Learned estimates of DFT results:

Task: estimate the ML-r2SCAN result for CsBa$_{3}$SrAl$_{6}$P$_{13}$O$_{45}$ (P-1).
Answer: shear modulus G 48.5 GPa